Estimates for ideal, clean interfaces

ML-predicted r²SCAN+rVV10 gives Nb$_5$N$_6$ (0001) (P6$_3$/mcm) deposited on MoSe$_2$ (0001) (P6$_3$/mmc) (remark: this method failed a lab check: work of separation) a work of separation of 1.48 J/m2.
ML-predicted r²SCAN+rVV10 predicts that MoN (11$\bar{2}$0) (P6$_3$mc) deposited on WN (10$\bar{1}$2) (P$\bar{6}$m2) has a work of separation of 4.01 J/m2.
ML-predicted r²SCAN+rVV10 predicts that Fm-3m NbN(100) on P4/nmm NdOBr(001) (remark: this method failed a lab check: work of separation) has a work of separation of 0.45 J/m2.
ML-predicted r²SCAN+rVV10 gives C2/m CuAl(11-2) on P-62m NaO(10-10) (remark: this method failed a lab check: work of separation) a work of separation of 1.6 J/m2.
ML-predicted r²SCAN+rVV10 gives SrAgP (10$\bar{1}$2) (P6$_3$/mmc) deposited on LaCuO$_2$ (11$\bar{2}$0) (R$\bar{3}$m) a work of separation of 0.96 J/m2.
ML-predicted r²SCAN+rVV10 predicts that the TiAl-terminated Ti$_3$AlN (001) (antiperovskite type)–Au (001) interface (remark: this method has passed no lab check, and failed one on pairs that react) has a work of separation of 3.18 J/m2.
ML-predicted r²SCAN+rVV10 predicts that La (111) (Fm$\bar{3}$m) deposited on AgGaTe$_2$ (103) (I$\bar{4}$2d) (remark: this method failed a lab check: work of separation) has a work of separation of 2.22 J/m2.
ML-predicted r²SCAN+rVV10 gives HoTe (100) (Fm$\bar{3}$m) deposited on ScNbO$_4$ (110) (P2/c) (remark: this method failed a lab check: work of separation) a work of separation of 1.02 J/m2.
ML-predicted r²SCAN+rVV10 predicts that Mo$_3$Ga (111) (Pm$\bar{3}$n) deposited on CoAl (110) (Pm$\bar{3}$m) has a work of separation of 3.89 J/m2.
ML-predicted r²SCAN+rVV10 predicts that F-43m BeTe(110) on I4/mmm Tb2O2Te(103) has a work of separation of 0.7 J/m2.
ML-predicted r²SCAN+rVV10 predicts that MoO$_3$ (100) (Pnma) deposited on NaN$_3$ (01$\bar{1}$2) (R$\bar{3}$m) has a work of separation of 0.37 J/m2.
ML-predicted r²SCAN+rVV10 gives Fd-3m ScNi2(100) on Fm-3m BaS(100) (remark: this method failed a lab check: work of separation) a work of separation of 1.18 J/m2.
ML-predicted r²SCAN+rVV10 predicts that W (111) (Im$\bar{3}$m) deposited on FeRh (110) (Pm$\bar{3}$m) has a work of separation of 4.75 J/m2.
ML-predicted r²SCAN+rVV10 predicts that Ti$_6$Ge$_5$ (010) (Ibam) deposited on Ba$_3$SnO (110) (Pm$\bar{3}$m) has a work of separation of 1.59 J/m2.
ML-predicted r²SCAN+rVV10 gives the ZrO$_2$ (210) (polar orthorhombic hafnia structure)–Pb (001) interface (remark: this method failed a lab check: a work of adhesion's change between two substrates) a work of separation of 0.54 J/m2.
ML-predicted r²SCAN+rVV10 predicts that the TiC (110) (rock salt type)–Pt (111) interface (remark: this method has passed no lab check, and failed one on pairs that react) has a work of separation of 4.98 J/m2.
ML-predicted r²SCAN+rVV10 gives TiRe (100) (Pm$\bar{3}$m) deposited on InOF (100) (Fddd) (remark: this method failed a lab check: work of separation) a work of separation of 2.95 J/m2.
ML-predicted r²SCAN+rVV10 predicts that NdCd (100) (Pm$\bar{3}$m) deposited on La (0001) (P6$_3$/mmc) has a work of separation of 1.87 J/m2.
ML-predicted r²SCAN+rVV10 predicts that Zr$_2$Ni (110) (I4/mcm) deposited on HfB$_{12}$ (111) (Fm$\bar{3}$m) has a work of separation of 6.94 J/m2.
ML-predicted r²SCAN+rVV10 gives PtSi (101) (Pnma) deposited on Co$_2$Si (101) (Pnma) a work of separation of 4.28 J/m2.
ML-predicted r²SCAN+rVV10 gives I4/mmm TiAl3(112) on F-43m SiC(110) (remark: this method failed a lab check: work of separation) a work of separation of 2.99 J/m2.
ML-predicted r²SCAN+rVV10 predicts that Co (111) (Fm$\bar{3}$m) deposited on LiNbO$_3$ (11$\bar{2}$0) (R3c) (remark: this method failed a lab check: work of separation) has a work of separation of 1.61 J/m2.
ML-predicted r²SCAN+rVV10 predicts that Co$_2$B (110) (I4/mcm) deposited on Zr$_3$GeO$_8$ (001) (I$\bar{4}$2m) (remark: this method failed a lab check: work of separation) has a work of separation of 2.22 J/m2.
ML-predicted r²SCAN+rVV10 predicts that PtCoO$_2$ (0001) (R$\bar{3}$m) deposited on MoS$_2$ (0001) (P6$_3$/mmc) (remark: this method failed a lab check: work of separation) has a work of separation of 2.51 J/m2.
ML-predicted r²SCAN+rVV10 predicts that Nb$_3$Te$_4$ (10$\bar{1}$0) (P6$_3$/m) deposited on ZrTe$_2$ (0001) (P$\bar{3}$m1) has a work of separation of 0.81 J/m2.
ML-predicted r²SCAN+rVV10 gives Im-3m Mo(100) on P42/mnm IrO2(101) a work of separation of 4.57 J/m2.
ML-predicted r²SCAN+rVV10 gives P63/mmc Mg(0001) on I4/mmm OsAl2(101) (remark: this method failed a lab check: work of separation) a work of separation of 2.38 J/m2.
ML-predicted r²SCAN+rVV10 gives MgPd (110) (Pm$\bar{3}$m) deposited on AgAlTe$_2$ (101) (I$\bar{4}$2d) (remark: this method failed a lab check: work of separation) a work of separation of 1.21 J/m2.
ML-predicted r²SCAN+rVV10 gives P63/m LaBr3(10-10) on F-43m InSb(111)A a work of separation of 0.32 J/m2.
ML-predicted r²SCAN+rVV10 predicts that Mg (10$\bar{1}$1) (P6$_3$/mmc) deposited on GaPO$_4$ (10$\bar{1}$0) (P3$_1$21) (remark: this method failed a lab check: work of separation) has a work of separation of 1.61 J/m2.
ML-predicted r²SCAN+rVV10 gives BaH$_2$ (100) (Pnma) deposited on InGaN$_2$ (100) (Pmc2$_1$) [wurtzite (11-20)] a work of separation of 1.96 J/m2.
ML-predicted r²SCAN+rVV10 predicts that Sc$_5$Ge$_3$ (0001) (P6$_3$/mcm) deposited on Ta$_3$AlC$_2$ (0001) (P6$_3$/mmc) has a work of separation of 3.65 J/m2.